Properties predicted by machine learning for known or invented materials:

monoclinic Ti4CN in P21/c by ML-r2SCAN, from the Fermi surface → mean plasma frequency 3.42 eV
1L-α-In2Se3 (tetrahedral In down) supported on HfN(100) by ML-r2SCAN+rVV10 → unrelaxed work of separation 2.12 J/m²
orthorhombic Sc2GaLaO6 in Pmc21, (010) slab by ML-r²SCAN → surface energy 1.30 J/m2
orthorhombic Ga2Te2Se in Imm2, (110) slab, from the bulk band edges by ML-r2SCAN+rVV10 → ionization energy 5.63 eV
I4/mmm Pt2Si(101) on Fm-3m CaO(100) by ML-r2SCAN+rVV10 with HSE06 band edges (remark: this method failed a lab check) → electron barrier 2.93 eV
amorphous Si0.184B0.333N0.483:H (13 at.% H, 2.636 g/cc) by ML-r2SCAN+rVV10 (remark: a learned potential made the glass) → formation energy -0.76 eV/atom
amorphous aluminum hafnium oxide (Hf/(Al+Hf) = 0.06) by ML-r2SCAN with HSE06's shift (remark: a learned potential made the glass; this method failed a lab check) → estimated Tauc gap 5.84 eV
interface of BaTi0.5Ge0.5O3 with SrSnO3 on LaAlO3(001) by an ML model of a dielectric-dependent hybrid + SOC (remark: this method failed a lab check) → hole barrier from the first layer into the second 0.79 eV